Throughout this document, values are a machine-learned model's estimates of what the named functional would produce, not calculations or measurements. Some random noise has been added.

With the ML-DFT (r2SCAN) functional, the energy of segregation (dopant at the optimal interface site minus dopant in the semiconductor) for nitrogen on a host lattice site at the interface between YSe and SiGe (001) (remark: an idealized interface) works out to about -0.5 eV.
The value we adopt for the ML-DFT (r2SCAN) segregation energy (negative when the best interface site is more stable than a site inside the semiconductor) of the Fe_i defect at the interface of Y2Au on Si (001) (remark: an idealized interface) is -2.02 eV.
The ML-DFT (r2SCAN) functional places the minimum segregation energy (interface minus semiconductor interior, at the most favourable site) for zinc at an interstitial site where a-Sc2O3 meets Si3Ge (001) (remark: an idealized interface; a learned potential made the glass) at -1.5 eV.
Method: ML-DFT (r2SCAN); property: segregation energy (negative when the best interface site is more stable than a site inside the semiconductor); structure: an extra gold atom between lattice sites at the interface of Ge (110) with an overlayer of VGe2 (CrSi2 type) (remark: an idealized interface); value: -2.6 eV.
ML-DFT (r2SCAN) | a substitutional bismuth atom where LaSn3 meets Si (110) (remark: an idealized interface) | interfacial dopant segregation energy | -2.3 eV
For the PtGe2/Si (110) interface with an interstitial fluorine atom (remark: an idealized interface), the segregation energy (minimum dopant energy over interface sites minus its energy within the semiconductor) expected from ML-DFT (r2SCAN) is about -0.7 eV.
